MnCa2Sb2 is described by an ML-estimated melting point of 1500 kelvins. Ta2PWS5 is described by an ML-estimated melting point of 2500 kelvins.